Output of a DFT surrogate for known or invented materials.

* Hf7ThTl14Se2S21 (No. 12), Tl on the S site: ML-DD-RSH-CAM (remark: further charges may be stable) transition level above valence band (0/-1) 1.16 eV
* Rb4Te3S3 (P1), N on S's site: ML-r2SCAN+rVV10 with HSE06 band edges (remark: further charges may be stable) transition level above valence band (0/-1) 1.22 eV
* PbTiO3 (No. 87), interstitial H atom: ML-hybrid DFT (HSE06) (remark: further charges may be stable) transition level above valence band (0/-1) 3.39 eV
* lapieite (CuNiSbS3), N incorporated on the S sublattice: ML-r2SCAN with HSE06 band edges (remark: further charges may be stable) transition level above valence band (0/-1) 0.04 eV